Machine-learning estimates, not calculations

- quartz (O2Si) (P3221, no. 154), Fe(i)-H(i) associate: ML-predicted HSE E_bind for Fermi level in the middle of the gap (positive means attraction) 0.42 eV
- rutile O2Sn, Na(Sn)-Zr(Sn) associate: surrogate HSE E_bind for (Na(Sn)-Zr(Sn))^1- from Na(Sn)^1- + Zr(Sn)^0 (positive means attraction) 0.73 eV